Estimated by a model fitted to DFT

Calculations on oxygen-vacancy-assisted migration of oxygen-site arsenic in wurtzite beryllium monoxide (-1 charge state) with ML-estimated DFT-HSE06 yield a migration barrier of 5.15 eV.